Estimated by a model fitted to DFT

At the estimated HSE06 level, the Ta_Hf-Nb_Hf complex in baddeleyite-type HfO2 (remark: shallow levels aren't counted) shows a (+/0) defect level above the top of the valence band of 4.25 eV. According to surrogate HSE06, the Cu_i-Ge_Si complex in 3C-SiC in F-43m, cubic has a pair binding energy ((Ge_Si-Cu_i)⁺ from Ge_Si⁰ + Cu_i⁺, positive if bound) of 0.08 eV.